Estimates for ideal, clean interfaces

MoB(001) [I41/amd]/Ni3P(100) [I-4] by surrogate r²SCAN+rVV10 → work per unit area to separate the interface into two free surfaces 3.73 J/m^2
Na(110) deposited on Ca-ended CaSnO3(010) by surrogate r²SCAN+rVV10 (remark: this method failed a lab check: a work of adhesion's change between two substrates) → reversible work per unit area to separate the interface into two free surfaces 0.68 J/m^2